- Hf2Ti4Cr3Si5 [P42mc]: ML-r2SCAN modulus of rigidity (G) 99 GPa
- monoclinic B2S3 [Cc], native S interstitial: ML-HSE06 (remark: further charges may be stable) E(1+/0) - E_VBM 0.56 eV
- Y5Au2Te2 [Cmce]: ML-r2SCAN ρ(300 K) 168 micro-ohm cm
- RhAs on GaP(110): ML-r2SCAN interface energy per unit area 0.72 J/m²
- 4H-SiC(000-1)/yttrium monoselenide interface: ML-r2SCAN with HSE06 band edges (remark: this method failed a lab check) n-SBH 2.85 eV
- tetragonal TiAlN2(001) [rock salt (100)]/cubic silicon(111), coincidence cell 3: ML-r2SCAN+rVV10 (remark: this method failed a lab check) work of separation per unit area 2.25 J/m²
- monoclinic ZnGe2Cl3F6 [C2/m]: ML-r2SCAN (remark: without LO-TO splitting) top zone-centre optical mode 593 cm-1
- monoclinic C6H5BrN2(0 1 1) [P21/c]: ML-r2SCAN+rVV10 ionisation energy 5.68 eV
- monoclinic C12H10N2S2(1 0 1) [P21], from the bulk band edges: ML-HSE06 ionisation energy 5.94 eV
- amorphous Co–Si (69 at.% Co and 31 at.% Si): ML-r2SCAN (remark: a learned potential made the glass; the modulus is about 15% above a fully relaxed glass's) Young's modulus (Y) 184 GPa
- LaTa3O9 [Cmcm]: ML-r2SCAN ε(0) 70
- cubic CsK6GaGe6Si2 [Pa-3]: ML-HSEsol estimated band gap 1.76 eV
- amorphous Hf61Zr19Ni20 oxide: ML-r2SCAN+rVV10 (remark: a learned potential made the glass) formation energy per atom (E_form) -3.47 eV atom⁻¹
- GaAs0.3125Sb0.6875/In0.875Ga0.125As0.8125Sb0.1875 on GaSb(001): ML-HSE06 + SOC (remark: this method failed a lab check) VBM of the first layer relative to the second layer 0.34 eV
- orthorhombic ZrSc8Te4Au2 [Pmm2]: ML-r2SCAN direction-averaged coefficient of linear thermal expansion (CLTE) at 300 K 12.0 ppm/°C
- monoclinic CaYGa3S7(2 0 -1) [P21]: ML-r2SCAN+rVV10 surface energy σ 0.68 J/m²
- triclinic Al6TeO12(1 1 3) [P-1]: ML-r2SCAN surface energy σ 1.52 J/m²
- amorphous Nb0.6Sc0.4O1.8 on GaN: ML-r2SCAN with hybrid band edges (remark: a learned potential made the glass; this method failed a lab check) conduction-edge offset (insulator minus the semiconductor) 0.99 eV
- rhombohedral ordered Sn0.125Ge0.875Te [R3m], substitutional In on the Sn site, in the growth regime where the defect forms most readily: ML-r2SCAN+rVV10 with HSE06 band edges (remark: further charges may be stable) defect formation energy at mid-gap 0.21 eV
- iridium(111)/Al-terminated Ta2AlC(0001) stack: ML-r2SCAN+rVV10 (remark: this method failed a lab check) interface separation energy 5.11 J/m²
- 3C-Ag(110)/orthorhombic calcium zirconate (001) contact: ML-r2SCAN+rVV10 with HSE06 band edges (remark: this method failed a lab check) n-SBH 2.13 eV
- Rb4CaCl6 [R-3c]: ML-r2SCAN+rVV10 effective mass of a hole (m*h) 12.5 m₀
- CaMg2Ta6O18 [C2/m], Mg on Ta's site: ML-HSE06 (remark: further charges may be stable) E(0/1−) - E_VBM 1.35 eV
- Ca3Ge2 [R-3]: ML-r2SCAN modulus of rigidity (G) 26.5 GPa
- orthorhombic Zr2RhHf6 [Pbam]: ML-r2SCAN ωp 2.80 eV
- face-centered cubic gold(110)/cubic lithium selenide (110) contact, coincidence cell 3: ML-r2SCAN+rVV10 with HSE06 band edges (remark: this method failed a lab check) n-SBH 1.82 eV
- 3C-Ag(100)/B1 lutetium nitride (100) contact: ML-r2SCAN+rVV10 with HSE06 band edges (remark: this method failed a lab check) n-SBH 0.01 eV
- boron phosphide (001)/VSn2 interface: ML-r2SCAN interface energy per unit area 1.19 J/m²
- cubic Cu3N, Cu interstitial migration, ion charge: 1, path: the easiest: ML-HSE06 on a learned potential's paths migration barrier Em 0.78 eV
- cubic TiFeRuSi [F-43m], substitutional As on the Si site: ML-r2SCAN with HSE06 band edges (remark: further charges may be stable) E(1+/0) - E_VBM 1.31 eV
- O-terminated diamond(100)/LaIr5 interface: ML-r2SCAN with HSE06 band edges (remark: this method failed a lab check) n-SBH 3.58 eV
- NiPtSnO6 [P42nm], at 300 K: ML-r2SCAN+U isotopically pure lattice thermal conductivity 15.0 W m-1 K-1